Machine-learning estimates, not calculations

{"compound": "tetragonal Ir3Si (001)/A15 W (100)", "method": "surrogate r2SCAN+rVV10", "interface separation energy [J/m2]": 7}
{"compound": "tetragonal Pd4Se (100)/orthorhombic LaFeO3 (100)", "method": "surrogate r2SCAN+rVV10", "remark": "this method failed a lab check: work of separation", "interface separation energy [J/m2]": 1.5}
{"compound": "Mn5Si3-type Ti5Si3 (10-10)/orthorhombic Na2PtO2 (001)", "method": "surrogate r2SCAN+rVV10", "remark": "this method failed a lab check: work of separation", "interface separation energy [J/m2]": 2.3}
{"compound": "P4/nmm SrHCl(001) on F-43m CuBr(100)", "method": "surrogate r2SCAN+rVV10", "interface separation energy [J/m2]": 0.4}
{"compound": "cubic SrPd2 (110)/monoclinic Ga4GeO8 (20-1)", "method": "surrogate r2SCAN+rVV10", "remark": "this method failed a lab check: work of separation", "interface separation energy [J/m2]": 1.4}
{"compound": "cubic MgRh2O4 (100)/sulvanite-type Cu3TaTe4 (100)", "method": "surrogate r2SCAN+rVV10", "interface separation energy [J/m2]": 1.4}
{"compound": "Pm-3m PrMg(111) on R-3m NiBr2(0001)", "method": "surrogate r2SCAN+rVV10", "remark": "this method failed a lab check: work of separation", "interface separation energy [J/m2]": 1.1}
{"compound": "Y (0001)/TiO2-terminated BaTiO3 (001) (cubic perovskite structure) interface", "method": "surrogate r2SCAN+rVV10", "remark": "this method failed a lab check: a work of adhesion's change between two substrates", "work of interfacial separation per unit area [J/m2]": 3.1}
{"compound": "orthorhombic YSi (111)/monoclinic Al2O3 (100)", "method": "surrogate r2SCAN+rVV10", "remark": "this method failed a lab check: work of separation", "interface separation energy [J/m2]": 0.6}
{"compound": "tetragonal NbAs (001)/cubic Cu3TaSe4 (100)", "method": "surrogate r2SCAN+rVV10", "remark": "this method failed a lab check: work of separation", "interface separation energy [J/m2]": 1.7}
{"compound": "I41/a SrMoO4(001) on R-3m CdCN2(01-12)", "method": "surrogate r2SCAN+rVV10", "interface separation energy [J/m2]": 0.6}
{"compound": "TiSi2 (021) [Cmcm]/tetragonal MnIr (110)", "method": "surrogate r2SCAN+rVV10", "interface separation energy [J/m2]": 4.2}